Approximate values: calculated results with some random noise added.

[approximate r2SCAN (VASP, relaxed)] The segregation energy from the bulk for an amorphous Ti0.50Si0.50 contact on Si (sample 8) with P in place of the Si atom at site 13 in the film (adjacent to 6 Ti and 1 Si) is about -1.53 eV.
In the approximate HSE06 + SOC description of the selenium dopant replacing germanium at site 3 of atomic plane 5 (coordinated by 1 Ge and 3 Si) at the interface between Si0.5Ge0.5 and amorphous Ti0.33(Si,Ge)0.67, sample 4, the segregation energy from the bulk is -0.19 eV.
We consider Sb substituting for Ge in plane 4 (site 6, 2 Ge and 2 Si neighbors) at the a-Ti0.50(Si,Ge)0.50/Si0.5Ge0.5 interface, wide sample 6, for which the approximate r2SCAN (VASP, relaxed, k points: 3, spin orbit: False) segregation energy from the bulk is -0.46 eV.
Property: segregation energy from the bulk; system: Se in a void on the film side of the a-Ti0.50Si0.50/Si interface (sample 1, site 2, coordinated by 2 Ti and 6 Si); approximate HSE06 + SOC value: about -2.3 eV.
Here the segregation energy from the bulk for substitutional B on Si site 1 (1 Ge and 3 Si neighbors) in layer 4 of the a-Ti0.33(Si,Ge)0.67/Si0.5Ge0.5 interface (sample 4) is given by approximate r2SCAN (VASP, relaxed) as about -0.14 eV.
Within the approximate HSE06 + SOC approximation, the segregation energy from the bulk for an amorphous Ti0.50Si0.50 contact on Si (sample 7) with B in place of the Si atom at site 11 in the film (adjacent to 7 Ti and 2 Si) takes the value about -0.6 eV.
The short answer is that the approximate r2SCAN (VASP, relaxed, k points: 4) segregation energy from the bulk for P for Si in plane 1 (site 3, with 4 Ti and 2 Si as neighbours) at a contact of amorphous Ti0.50(Si,Ge)0.50 on Si0.5Ge0.5, sample 6 is about -1.70 eV.
Density functional theory with approximate HSE06 + SOC puts the segregation energy from the bulk for substitutional Sb on Si site 2 (2 Ti, 2 Ge and 2 Si neighbors) in plane 1 of the amorphous Ti0.33(Si,Ge)0.67/Si0.5Ge0.5 interface (sample 4) at about -0.7 eV.
The approximate r2SCAN (VASP, relaxed) functional places the segregation energy from the bulk for Al in a void on the film side of the a-Mo0.33Si0.67/Si interface (sample 3, site 2, coordinated by 1 Mo and 5 Si) at about -1.2 eV.
Next is substitutional P on Si site 5 (1 Ti and 4 Si neighbours) in plane 1 of the a-Ti0.50Si0.50/Si contact (wide sample 6), where approximate r2SCAN (VASP, unrelaxed, cells: 2) puts the segregation energy from the bulk at about -0.4 eV.
Question: For S for Ge in plane 3 (site 6, with 1 Ge and 3 Si as neighbours) at a contact of amorphous Ti0.50(Si,Ge)0.50 on Si0.5Ge0.5, wide sample 1, what is the segregation energy from the bulk in approximate r2SCAN (VASP, relaxed)? Answer: -1.12 eV.
In approximate r2SCAN (VASP, relaxed), the segregation energy from the bulk associated with the S-for-Ge substitution at site 4 in plane 1 of the a-Ti0.50(Si,Ge)0.50-on-Si0.5Ge0.5 contact (coordination 1 Ti + 1 Ge + 2 Si, sample 15) is -2.31 eV.
